Machine-learning estimates, not calculations

Pnma Cs2S(100) on R-3 ZnSnF6(01-12)
functional: estimated r²SCAN+rVV10
work of separation: 0.66 J/m²